Learned estimates of DFT results for materials that may not exist.

an ML model of a dielectric-dependent hybrid with spin–orbit coupling run on Sr0.5Pb0.5HfO3/Sr0.5Pb0.5Zr0.5Hf0.5O3 interface, pseudomorphic on Ba0.5Sr0.5HfO3(001) (remark: this method failed a lab check) finished: electron barrier from the first layer into the second = 0.03 eV